We used a machine-learned model to estimate what the named method would give for every value below; these are not calculations or measurements. Some random noise has been added.

Turning to an interstitial F atom at the Si(001) face beneath a layer of amorphous CaO (remark: an idealized interface; a learned potential made the glass), the ML-estimated r2SCAN interfacial segregation energy (energy at the preferred interface site, taking the semiconductor interior as zero) amounts to about -1.6 eV.
For a complex of the O adatom and the Co-on-Mo substitution at nearest-neighbour separation in monolayer MoSe2, ML-estimated HSE06 gives the binding energy (separated minus paired, all defects neutral) as about 1.0 eV.
For a vacancy decorated with two Be on adjacent substitutional sites in germanium after capturing an interstitial Mo atom (remark: all defects neutral), ML-estimated HSE06 gives the incremental interstitial binding energy as 2.9 eV.
Entry for an interface holding S at 0.93 monolayer coverage between Sn(100) and Pd2Si(10-11) (Fe2P structure) (remark: not checked against measurements): ML-estimated r2SCAN relaxed work of adhesion = 1.02 J/m².
With ML-estimated r2SCAN, the dopant segregation energy for a single In atom replacing Si placed at the NiGe-on-Si(111) interface (remark: an idealized interface) is -0.96 eV.
The predicted segregation energy (dopant energy at the best interface site minus that inside the semiconductor) for Ag at an interstitial site at the plane of contact between TiCu2Al and Ge(111) (remark: an idealized interface), using ML-estimated r2SCAN, is about -1.80 eV.
The value we adopt for the ML-estimated HSE06 neutral binding energy (referenced to the two isolated neutral defects, positive if pairing is favoured) of the 1NN complex of the S interstitial with In substituting for Zn in wurtzite ZnO is 2.10 eV.
With the ML-estimated r2SCAN functional, the interface segregation energy (lowest-energy interface site minus semiconductor bulk site) for an extra Zn atom between lattice sites at the junction of Pd2Ge and Si(111) (remark: an idealized interface) works out to -2.3 eV.
If you need the film-substrate work of separation (including relaxation, with the impurity remaining on the surface where it is more stable) for an interface holding 10.3 atoms of F per square nanometre between Ru(0001) and β-YF3-type YF3(001) (remark: not checked against measurements), ML-estimated r2SCAN gives 0.6 J/m2.
The ML-estimated r2SCAN functional places the segregation energy (minimum dopant energy over interface sites minus its energy within the semiconductor) for the vanadium interstitial at an interface site in the amorphous Dy2O3/SiGe(001) stack (remark: an idealized interface; a learned potential made the glass) at -5.7 eV.
With exchange and correlation described by ML-estimated HSE06, the neutral binding energy (referenced to the two isolated neutral defects, positive if pairing is favoured) for N occupying one F site and Co occupying one Ca site on neighbouring sites in CaF2 is 6.6 eV.
